These calculated values have been blurred a little, so none is exact

Compound, Symmetry, System, Method, Remark, Energy gain upon Al_Zr(+1) + Si_Zr(+1) → Al_Zr–Si_Zr(+2) [eV]
monoclinic ZrO2, P21/c, nearest-neighbour configuration of Si occupying one Zr site and Al substituting for Zr, approximate HSE06, the host may rearrange around Al_Zr–Si_Zr(+2); the host may rearrange around Al_Zr(+1), 0.6